Approximate values from a learned model (not simulated directly):

ML-r2SCAN run on Ca2Nb4Co3 [Cmce], (111) surface finished: surface energy per unit area = 1.44 J/m^2